Output of a DFT surrogate for real and hypothetical materials.

When SrAlFeTiO6 (R3) is calculated with ML-r2SCAN+U, the predicted band gap is 2.75 eV.